formula	space group	system	theory	result
Ba26H22Cu3N8O10	#2	-	ML-r2SCAN+rVV10 shifted to the HSE06 gap	birefringence Δn at 589 nm 0.140
MgZnO3	R3	at 300 K	ML-r2SCAN+U	lattice part of the thermal conductivity along c 9.0 W/(m·K)
FeCoO3	#15	-	ML-r2SCAN+U shifted to the HSE06 gap	Abbe no. 7.9
Li2Sc15B20Os5	Fd-3m	-	ML-r2SCAN+rVV10	calculated density 6.10 g/cm3